Dy(10-10)/GaF3(01-12) interface | ML-r2SCAN+rVV10 with HSE06 band edges (remark: this method failed a lab check; 4f levels left out) | electron barrier: 0.61 eV
YAg(100)/Bi2Te3(0001) interface | ML-r2SCAN+rVV10 with HSE06 band edges (remark: this method failed a lab check) | electron barrier: -0.58 eV
CaRh2Ge2 [I4/mmm], (411) surface | ML-DFT-r2SCAN | surface energy: 1.31 J/m²
CoPt(100)/ZnSnAs2(110) interface | ML-r2SCAN+rVV10 with HSE06 band edges (remark: this method failed a lab check) | electron barrier: 0.20 eV
glassy Fe0.74Cr0.07Nb0.04B0.15 | ML-DFT-r2SCAN (remark: a learned potential made the glass) | density: 7.42 g/cm³
K2CuO2 [Immm] | ML-r2SCAN+U+rVV10 | formation energy: -1.20 eV per atom
AuZnRbS2 [Cmme], neutral S vacancy, sulfur-rich environment | ML-r2SCAN+rVV10 | formation energy: 2.42 eV
solid solution of bismuth in copper at a temperature of 900 K | ML-DFT-r2SCAN | free energy of segregation to grain boundaries: -1.00 eV
LuNbO4 [P2/c], O migration by the vacancy mechanism, charge: -2, path: the easiest | ML-HSE06 on a learned potential's paths | migration barrier: 0.83 eV
Al2AsP(110) surface [I-42d], from the bulk band edges | ML-DFT-r2SCAN | ionization energy: 5.76 eV
SnSe homobilayer | ML-r2SCAN+rVV10 (remark: this method failed a lab check) | work of separation: 0.494 J/m²
glassy Hf0.56Ta0.26Ni0.18 | ML-DFT-r2SCAN (remark: a learned potential made the glass) | formation energy: -0.02 eV/atom
Ir5AgIn8F4 [P-43m] | ML-DFT-PBEsol | predicted band gap: 0.00 eV
PtC4N6 [P42/m] | ML-r2SCAN+rVV10 | electron effective mass: 1.95 electron masses
Ga2PAs(112) surface [I-42d] | ML-RPBE | adsorption energy of OH by RPBE: 0.14 eV
Dy3BSn4 [Cmmm] | ML-DFT-r2SCAN | phonon-limited resistivity at 300 K: 35.9 μΩ cm
Hf5Si3 on In2AsP(001) | ML-DFT-r2SCAN | interface energy: 0.00 J/m²
Ta2Co2P [F-43m] | ML-DFT-r2SCAN | shear modulus: 112 GPa
amorphous Ge48Sb13Se27Te12 | ML-DFT-r2SCAN (remark: a learned potential made the glass) | static dielectric constant: 26.2
Ga3V5 [I4/mcm], neutral Ga vacancy, gallium-rich environment | ML-DFT-r2SCAN | formation energy: 2.54 eV
Sr3P2 [C2/m], Ge-for-P substitution | an ML model of the study of a defect (r2SCAN+rVV10, against HSE06's band edges) (remark: further charges may be stable) | defect's formation energy in mid-gap, under the growth that favours it: 0.90 eV
AuSn4(001)/BiOF(001) interface | ML-r2SCAN+rVV10 with HSE06 band edges (remark: this method failed a lab check) | electron barrier: 0.71 eV
NbOB3(101) surface [Cmcm] | ML-DFT-r2SCAN | surface energy: 1.54 J/m²
RbV2MoO8 [P-1] | ML-r2SCAN+U and HSE06 | electronic permittivity: 3.89
CoRb2Cl4 [P21/m] | ML-r2SCAN+U+rVV10 and HSE06 | electronic permittivity: 2.54
IrGa on a-ZrO2 | ML-DFT-r2SCAN (remark: a learned potential made the glass; this method failed a lab check) | effective work function: 4.18 eV
C14H26NiO6 [P-1] | ML-r2SCAN+rVV10 | hole mass: 14.8 m_e
RbCa7As3Te3 [R3] | ML-DFT-HSE06 | predicted band gap: 2.46 eV
Pr4CuS3 [R-3m] | ML-DFT-r2SCAN | plasma frequency: 2.86 eV
B10F9N3 [P-1] | ML-r2SCAN+rVV10 | electron effective mass: 2.31 electron masses
amorphous As59Ti41 oxynitride with 35% N | ML-DFT-r2SCAN (remark: a learned potential made the glass) | predicted gap with tail states: 1.91 eV
α-W(110) covered by hexagonal La(0001), fit 2 | ML-r2SCAN+rVV10 (remark: this method failed a lab check) | work of separation: 3.23 J/m²